Machine-learning estimates (not calculations).

When Mo2Mn4O7(PO4)4 (P-1) is calculated with ML-r²SCAN+U and HSE06, the static dielectric constant is 9.8.

We ran ML-r2SCAN on LiGaB2O5 (Pm) and found that its static dielectric constant is 6.30.

When Al3BMg3O9 (No. 164) is calculated with ML-r²SCAN and HSE06, the static dielectric constant is 7.9.

We ran ML-r²SCAN and r²SCAN+rVV10 on AsSb3Te6 (No. 11) and found that its static dielectric constant is 59.9.

We ran ML-r²SCAN and r²SCAN+rVV10 on Ca4Ge3MgO8 (No. 12) and found that its static dielectric constant is 20.3.

When the rubidium gallium fluoride RbGaF4 (No. 123) is calculated with ML-r2SCAN, the static dielectric constant is 6.7.

When MgCdS2 (R-3m) is calculated with ML-HSEsol, the static dielectric constant is 20.2.

We ran ML-r2SCAN on ordered Na0.75Li0.25I0.25Cl0.75O3 (No. 15) and found that its static dielectric constant is 7.1.

We ran ML-HSE06 on the iron zirconium oxide Fe2Zr2O7 (No. 14) and found that its static dielectric constant is 18.4.

When NiTeO4·H2O (No. 15) is calculated with ML-r²SCAN+U and HSE06, the static dielectric constant is 7.0.

When the barium iron oxide Ba2Fe6O13 (No. 12) is calculated with ML-r²SCAN+U and HSE06, the static dielectric constant is 19.3.

When HfMn2O23Sn6Zr2 (No. 2) is calculated with ML-r2SCAN, the static dielectric constant is 22.2.

When the magnesium beryllium telluride Mg3Be4Te7 (No. 5) is calculated with ML-r2SCAN, the static dielectric constant is 8.3.

We ran ML-r²SCAN and r²SCAN+rVV10 on the rubidium telluride Rb2Te2 (No. 205) and found that its static dielectric constant is 6.6.

We ran ML-r²SCAN and r²SCAN+rVV10 on HfSTe (No. 156) and found that its static dielectric constant is 28.3.

We ran ML-r2SCAN on the sodium vanadium oxide Na3VO4 (No. 31) and found that its static dielectric constant is 5.31.